ML-r2SCAN with HSE06 band edges predicts that V₂Ga₅ deposited on O-terminated diamond(001) (remark: this method failed a lab check) has an electron barrier of 3.3 eV.

ML-DFT-r2SCAN gives the orthorhombic ScCoZn₂ (001) surface [Cmcm] a surface energy of 1.5 J/m2.

ML-r2SCAN+rVV10 with HSE06 band edges predicts that P63/mmc Zr2InN(0001) on Fddd Sc2Te3(001) (remark: this method failed a lab check) has an electron barrier of 0.0 eV.

ML-HSE06 + SOC predicts that Hg0.3125Cd0.6875Se0.375Te0.625/Hg0.5Zn0.0625Mg0.4375Te on In0.75Al0.25Sb(110) (remark: this method failed a lab check) has an electron barrier from the first layer into the second of 0.6 eV.

ML-DFT-HSE06 gives the (100) surface of K6Na3BSb4 [Pnn2] (from the bulk band edges) an ionization energy of 2.5 eV.

an ML model of the study of adsorption in HSE06+D4 (starting from r2SCAN's structures) predicts that the rhombohedral YGa₃Ir₁₂O₂₄ (0001) surface [R3] has an adsorption energy of F by HSE06+D4 of -0.4 eV.

ML-r2SCAN+rVV10 with HSE06 band edges gives Cu₃Au(111) in contact with baddeleyite-type ZrO₂(−111) an electron barrier of 1.6 eV.

ML-r2SCAN+rVV10 predicts that amorphous As49Sb17In15Te19 (remark: a learned potential made the glass) has a density of 5.7 g/cm³.

ML-r2SCANh gives triclinic Ca₅Ti₃O₁₁ [P-1] a predicted band gap of 4.1 eV.

ML-r2SCAN+U gives the tetragonal NiSb₄O₇ (101) surface [I-4] (from the bulk band edges) an ionization energy of 5.7 eV.

ML-r2SCAN with HSE06 band edges predicts that Fe₃Pt deposited on Ge(110) (remark: this method failed a lab check) has an electron barrier of 0.6 eV.

ML-DFT-r2SCAN gives tetragonal DyNiCuSi₂ [P4/nmm] a phonon-limited resistivity at 300 K of 13 μΩ cm.

ML-DFT-r2SCAN gives Mg/Zn site exchange in trigonal Ca₂MgZnO₂Se₂ [P3m1] (charge: 0) an energy to exchange two nearby atoms of 0.5 eV.

ML-r2SCAN+rVV10 with HSE06 band edges predicts that rhombohedral Bi(01-12) on a spinel ZnRh₂O₄(111) substrate (remark: this method failed a lab check) has an electron barrier of 1.5 eV.

ML-r2SCAN+rVV10 with HSE06 band edges gives P63/mcm Zr5Ge3(10-10) on P63/mmc WS2(0001) (remark: this method failed a lab check) an electron barrier of 0.6 eV.

ML-DFT-r2SCAN predicts that orthorhombic WMoNiRu [Pmmm] has a shear modulus of 135 GPa.

ML-BEEF-vdW, on RPBE's structures gives the tetragonal Fe₄Pt₅Cu (100) surface [P4/mmm] an adsorption energy of H by BEEF-vdW of -0.4 eV.

ML-r2SCAN+rVV10 predicts that KLiZnS2 [I-4m2] has a mean linear thermal expansion at 300 K of 23 ppm/K.

ML-DFT-r2SCAN gives orthorhombic Sr₃Ca₃Hg₈ [Immm] a phonon-limited resistivity at 300 K of 53 μΩ cm.

ML-DFT-PBEsol gives Mn2PdB [Cmcm] a bulk modulus of 215 GPa.

ML-r2SCAN with HSE06's shift gives Sb₂₅Te₅₁Se₂₄ glass (at.%) (remark: a learned potential made the glass; this method failed a lab check) a predicted Tauc gap of 0.7 eV.

ML-DFT-r2SCAN predicts that the tetragonal titanium orthosilicate (100) surface [I4₁md] has a surface energy of 0.7 J/m2.

ML-DFT-r2SCAN gives Au2RhSn [P4/mmm] a plasma frequency of 5.0 eV.

ML-DFT-r2SCAN predicts that the tetragonal lanthanum orthovanadate (110) surface [I4₁/amd] (from the bulk band edges) has an ionization energy of 7.7 eV.